Estimates for ideal, clean interfaces

{"formula": "ErSb(100) [Fm-3m]/AuSn(0001) [P6_3/mmc] stack", "xc": "ML-estimated r2SCAN+rVV10", "work of separation per unit area [J/m²]": 1.46}
{"formula": "Os(0001) on AlF3(11−20) (rhombohedral trifluoride structure)", "xc": "ML-estimated r2SCAN+rVV10", "remark": "this method failed a lab check: a work of adhesion's change between two substrates", "interface separation energy [J/m²]": 0.36}
{"formula": "Pna21 BiInO3(100) on Pnma SrSnO3(010)", "xc": "ML-estimated r2SCAN+rVV10", "work of separation per unit area [J/m²]": 1.41}
{"formula": "ZnS(100) [F-43m]/ZnTe(100) [F-43m] stack", "xc": "ML-estimated r2SCAN+rVV10", "work of separation per unit area [J/m²]": 0.8}
{"formula": "YB12(110) [Fm-3m]/Ag2O(110) [Pn-3m] stack", "xc": "ML-estimated r2SCAN+rVV10", "remark": "this method failed a lab check: work of separation", "work of separation per unit area [J/m²]": 2.52}
{"formula": "As(0001) [R-3m]/BAs(110) [F-43m] stack", "xc": "ML-estimated r2SCAN+rVV10", "remark": "this method failed a lab check: work of separation", "work of separation per unit area [J/m²]": 0.4}
{"formula": "HfTe2(0001) [P-3m1]/Mo(110) [Im-3m] stack", "xc": "ML-estimated r2SCAN+rVV10", "work of separation per unit area [J/m²]": 1.47}
{"formula": "Nb5B6(010) [Cmmm]/ZrO2(110) [P2_1/c] stack", "xc": "ML-estimated r2SCAN+rVV10", "remark": "this method failed a lab check: work of separation", "work of separation per unit area [J/m²]": 2.18}
{"formula": "Nb(110) [Im-3m]/Rb2Te(110) [Fm-3m] stack", "xc": "ML-estimated r2SCAN+rVV10", "remark": "this method failed a lab check: work of separation", "work of separation per unit area [J/m²]": 0.81}
{"formula": "Mg(0001)/Ta-terminated TaN(10−12) (tungsten carbide structure) interface", "xc": "ML-estimated r2SCAN+rVV10", "remark": "this method has passed no lab check, and failed one on pairs that react", "interface separation energy [J/m²]": 2.43}
{"formula": "Li3Sb(110) [Fm-3m]/GeSe(100) [Pnma] stack", "xc": "ML-estimated r2SCAN+rVV10", "work of separation per unit area [J/m²]": 0.66}
{"formula": "BaZnOS(110) [Cmcm]/BaZnO2(10-10) [P3_121] stack", "xc": "ML-estimated r2SCAN+rVV10", "work of separation per unit area [J/m²]": 2.05}
{"formula": "Ru7B3(10-10) [P6_3mc]/In(101) [I4/mmm] stack", "xc": "ML-estimated r2SCAN+rVV10", "work of separation per unit area [J/m²]": 2.95}
{"formula": "Rh(111) on SrF2(111) (fluorite structure)", "xc": "ML-estimated r2SCAN+rVV10", "remark": "this method failed a lab check: a work of adhesion's change between two substrates", "interface separation energy [J/m²]": 0.64}
{"formula": "ThTe(110) [Pm-3m]/Ag2BaS2(0001) [P-3m1] stack", "xc": "ML-estimated r2SCAN+rVV10", "remark": "this method failed a lab check: work of separation", "work of separation per unit area [J/m²]": 1.19}
{"formula": "Zr5Si3(10-10) [P6_3/mcm]/ScGe(111) [Cmcm] stack", "xc": "ML-estimated r2SCAN+rVV10", "work of separation per unit area [J/m²]": 2.96}
{"formula": "P63/mmc Tm(10-10) on P4/mmm NbRu(111)", "xc": "ML-estimated r2SCAN+rVV10", "work of separation per unit area [J/m²]": 4.2}
{"formula": "TbHg(110) [Pm-3m]/Cu2SiS3(010) [Cc] stack", "xc": "ML-estimated r2SCAN+rVV10", "remark": "this method failed a lab check: work of separation", "work of separation per unit area [J/m²]": 1.98}
{"formula": "Pm-3m CsBr(110) on Ama2 Sr2GeSe4(100)", "xc": "ML-estimated r2SCAN+rVV10", "work of separation per unit area [J/m²]": 0.5}
{"formula": "P4/nmm LaCuOSe(102) on Fm-3m BaO(100)", "xc": "ML-estimated r2SCAN+rVV10", "work of separation per unit area [J/m²]": 0.93}
{"formula": "Fm-3m Na2O(110) on P4/nmm NdSF(001)", "xc": "ML-estimated r2SCAN+rVV10", "work of separation per unit area [J/m²]": 0.81}
{"formula": "NdTe(100) [Fm-3m]/Pa(101) [I4/mmm] stack", "xc": "ML-estimated r2SCAN+rVV10", "work of separation per unit area [J/m²]": 1.85}
{"formula": "Fd-3m LuRh2(110) on Cmcm ZrGe2(010)", "xc": "ML-estimated r2SCAN+rVV10", "work of separation per unit area [J/m²]": 3.82}
{"formula": "Mo2GaC(10-10) [P6_3/mmc]/LiF(100) [Fm-3m] stack", "xc": "ML-estimated r2SCAN+rVV10", "remark": "this method failed a lab check: work of separation", "work of separation per unit area [J/m²]": 0.31}
{"formula": "R-3m Pt2Te3(0001) on Fm-3m CaF2(111)", "xc": "ML-estimated r2SCAN+rVV10", "remark": "this method failed a lab check: work of separation", "work of separation per unit area [J/m²]": 0.28}
{"formula": "MoTe2(0001) [P6_3/mmc]/BaZrN2(001) [P4/nmm] stack", "xc": "ML-estimated r2SCAN+rVV10", "work of separation per unit area [J/m²]": 0.5}
{"formula": "NdMg2(110) [Fd-3m]/Ni3Si(110) [Pm-3m] stack", "xc": "ML-estimated r2SCAN+rVV10", "work of separation per unit area [J/m²]": 3.69}
{"formula": "YGa2(10-11) [P6/mmm]/BiOBr(001) [P4/nmm] stack", "xc": "ML-estimated r2SCAN+rVV10", "remark": "this method failed a lab check: work of separation", "work of separation per unit area [J/m²]": 0.51}
{"formula": "Ca(111) on BiOCl(001) (matlockite structure)", "xc": "ML-estimated r2SCAN+rVV10", "remark": "this method failed a lab check: a work of adhesion's change between two substrates", "interface separation energy [J/m²]": 0.82}
{"formula": "Ta(110)/V-terminated V3Si(111) (A15 type) interface", "xc": "ML-estimated r2SCAN+rVV10", "remark": "this method has passed no lab check, and failed one on pairs that react", "interface separation energy [J/m²]": 4.62}
{"formula": "RuO2(100) [P4_2/mnm]/AgI(110) [F-43m] stack", "xc": "ML-estimated r2SCAN+rVV10", "remark": "this method failed a lab check: work of separation", "work of separation per unit area [J/m²]": 0.62}
{"formula": "Ti3Al(0001) [P6_3/mmc]/TaRu(101) [P4/mmm] stack", "xc": "ML-estimated r2SCAN+rVV10", "work of separation per unit area [J/m²]": 4.45}